# Output of a DFT surrogate (not first-principles results)

With ML-r2SCAN, we obtain for a (20-1) slab of scandium oxide (Sc2O3) (No. 12) (from the bulk band edges) a valence band maximum below the vacuum level of 7.17 eV.

With ML-r2SCAN, we obtain for the (104) surface of Rb2Er2B2SeO10 (P21/c) (remark: 4f levels left out) a valence band maximum below the vacuum level of 5.04 eV.

Calculations on the β-AlInxGa1−xO3 (x = 0.25)/β-(InxGa1−x)2O3 (x = 0.125) interface, (010) orientation, at the in-plane lattice constant of β-Al0.25Ga1.75O3 with an ML model of a dielectric-dependent hybrid + SOC (remark: this method failed a lab check) yield a conduction band offset (β-In0.25Ga1.75O3 relative to β-AlIn0.25Ga0.75O3) of -0.87 eV.

Calculations on the cubic lithium(110)/tetragonal HgCdTe2(001) [zincblende (100)] interface with ML-r²SCAN+rVV10 (remark: this method failed a lab check) yield an interface separation energy of 1.44 J m⁻².